Q: What does ML-r2SCAN+rVV10 give for 1L GeSe on an As(01-12) electrode?
A: The unrelaxed work of separation W<sub>sep</sub> is 0.43 J/m².

Q: What does ML-r2SCAN+rVV10 give for 1L ZrS<sub>2</sub> on a Co(10-10) electrode?
A: The unrelaxed work of separation W<sub>sep</sub> is 1.79 J/m².

Task: estimate the ML-r2SCAN+rVV10 result for 1L phosphorene on a V(110) electrode.
Answer: unrelaxed work of separation W<sub>sep</sub> 5.73 J/m²

Q: What does ML-r2SCAN+rVV10 give for 1L BiOCl on a HfSiS electrode?
A: The unrelaxed work of separation W<sub>sep</sub> is 0.23 J/m².

Task: estimate the ML-r2SCAN+rVV10 result for 1L GeS on a Co(0001) electrode.
Answer: unrelaxed work of separation W<sub>sep</sub> 2.47 J/m²

Task: estimate the ML-r2SCAN+rVV10 result for 1L Sb<sub>2</sub>Te<sub>3</sub> on a ZrN(100) electrode.
Answer: unrelaxed work of separation W<sub>sep</sub> 1.27 J/m²

Q: What does ML-r2SCAN+rVV10 give for monolayer HfSe2 on Mg(0001)?
A: The unrelaxed work of separation W<sub>sep</sub> is 0.55 J/m².

Q: What does ML-r2SCAN+rVV10 give for 1L GeS on a Ti(0001) electrode?
A: The unrelaxed work of separation W<sub>sep</sub> is 5.53 J/m².

Q: What does ML-r2SCAN+rVV10 give for 1L ZrS<sub>3</sub> on an As(01-12) electrode?
A: The unrelaxed work of separation W<sub>sep</sub> is 0.35 J/m².

Task: estimate the ML-r2SCAN+rVV10 result for 1L ZrSe<sub>2</sub> on a Pt<sub>3</sub>Sn(111) electrode.
Answer: unrelaxed work of separation W<sub>sep</sub> 0.99 J/m²

Q: What does ML-r2SCAN+rVV10 give for 1L HfSe<sub>2</sub> on a TaSe<sub>2</sub> electrode?
A: The unrelaxed work of separation W<sub>sep</sub> is 0.26 J/m².

Task: estimate the ML-r2SCAN+rVV10 result for 1L phosphorene on a Co(10-10) electrode.
Answer: unrelaxed work of separation W<sub>sep</sub> 3.82 J/m²

Task: estimate the ML-r2SCAN+rVV10 result for 1L Bi<sub>2</sub>Se<sub>3</sub> on a Sb(01-12) electrode.
Answer: unrelaxed work of separation W<sub>sep</sub> 0.34 J/m²

Q: What does ML-r2SCAN+rVV10 give for monolayer BiOBr on TiS2?
A: The unrelaxed work of separation W<sub>sep</sub> is 0.23 J/m².

Q: What does ML-r2SCAN+rVV10 give for monolayer WSSe (Se side down) on Ag(100)?
A: The unrelaxed work of separation W<sub>sep</sub> is 0.66 J/m².

Q: What does ML-r2SCAN+rVV10 give for 1L WSSe (Se side down) on a graphite electrode?
A: The unrelaxed work of separation W<sub>sep</sub> is 0.33 J/m².

Task: estimate the ML-r2SCAN+rVV10 result for 1L MoS<sub>2</sub> on a Bi(0001) electrode.
Answer: unrelaxed work of separation W<sub>sep</sub> 0.30 J/m²

Task: estimate the ML-r2SCAN+rVV10 result for 1L α-In<sub>2</sub>Se<sub>3</sub> (tetrahedral In down) on a Ru(11-20) electrode.
Answer: unrelaxed work of separation W<sub>sep</sub> 4.91 J/m²

Q: What does ML-r2SCAN+rVV10 give for 1L MoSe<sub>2</sub> on a ZrSiS electrode?
A: The unrelaxed work of separation W<sub>sep</sub> is 0.30 J/m².

Task: estimate the ML-r2SCAN+rVV10 result for 1L PtTe<sub>2</sub> on a Sb(01-12) electrode.
Answer: unrelaxed work of separation W<sub>sep</sub> 0.41 J/m²

Task: estimate the ML-r2SCAN+rVV10 result for 1L ZrNCl on an In(101) electrode.
Answer: unrelaxed work of separation W<sub>sep</sub> 0.32 J/m²

Q: What does ML-r2SCAN+rVV10 give for 1L antimonene on a Co(0001) electrode?
A: The unrelaxed work of separation W<sub>sep</sub> is 1.45 J/m².

Q: What does ML-r2SCAN+rVV10 give for 1L antimonene on a VN(100) electrode?
A: The unrelaxed work of separation W<sub>sep</sub> is 0.56 J/m².

Q: What does ML-r2SCAN+rVV10 give for 1L h-BN on a Cd(10-10) electrode?
A: The unrelaxed work of separation W<sub>sep</sub> is 0.31 J/m².

Q: What does ML-r2SCAN+rVV10 give for 1L PtTe<sub>2</sub> on a NiAl(110) electrode?
A: The unrelaxed work of separation W<sub>sep</sub> is 1.08 J/m².

Q: What does ML-r2SCAN+rVV10 give for 1L MoTe<sub>2</sub> on a RuAl(110) electrode?
A: The unrelaxed work of separation W<sub>sep</sub> is 1.53 J/m².

Q: What does ML-r2SCAN+rVV10 give for monolayer antimonene on Pd(110)?
A: The unrelaxed work of separation W<sub>sep</sub> is 3.13 J/m².

Q: What does ML-r2SCAN+rVV10 give for 1L ZrSe<sub>2</sub> on a Zr(0001) electrode?
A: The unrelaxed work of separation W<sub>sep</sub> is 2.46 J/m².

Q: What does ML-r2SCAN+rVV10 give for 1L SnSe on a Re(10-10) electrode?
A: The unrelaxed work of separation W<sub>sep</sub> is 3.33 J/m².

Q: What does ML-r2SCAN+rVV10 give for monolayer BiOI on Os(10-10)?
A: The unrelaxed work of separation W<sub>sep</sub> is 0.83 J/m².

Q: What does ML-r2SCAN+rVV10 give for 1L WS<sub>2</sub> on an Ag(100) electrode?
A: The unrelaxed work of separation W<sub>sep</sub> is 0.68 J/m².